Properties predicted by machine learning for known or invented materials (not calculations)

* AgZn₂InS₄ (I4̄2m), Ag vacancy: ML-r2SCAN with HSE06 band edges (remark: further charges may be stable) ε(0/−) − Ev 0.2 eV
* NaBe₂(BO₃)F₂ (R32), (101̄4) surface plane, from the bulk band edges: ML-HSE06 hybrid DFT ionization energy 9.1 eV
* HfTaSi (Fddd), (010) surface: ML-r2SCAN meta-GGA workfunction 3.9 eV
* PbSnSbO₆ (P312): ML-r2SCAN meta-GGA bulk modulus B 133 GPa
* NaPaAs₂ (R3̄m), Pa/Na site exchange, charge: 0: ML-r2SCAN meta-GGA close anti-site pair energy 1.5 eV
* Fe5Ga (C2/m): ML-r2SCAN meta-GGA plasma frequency 5.4 eV
* Sb₃S₈ (R3̄), (011̄2) surface plane: ML-r2SCAN+rVV10 workfunction 5.2 eV
* film of Sc(0001) on Sc₂Si₂O₇(110): ML-r2SCAN+rVV10 (remark: this method failed a lab check) work of separation W_sep 1.9 J m⁻²
* Si₃GeO₈ (I2₁2₁2₁), Si vacancy hopping, ion charge: 4, path: the easiest: ML-HSE06 on a learned potential's paths migration barrier 1.9 eV
* SIr₂As₂ (I4/mmm): ML-r2SCAN meta-GGA ρ(300 K) 40 μΩ cm
* ScZn/AlGaSb₂(001) stack: ML-r2SCAN meta-GGA specific interfacial energy -0.1 J m⁻²
* SrLa₆Ir₁₆Pt (R3m): ML-r2SCAN meta-GGA rigidity modulus 62 GPa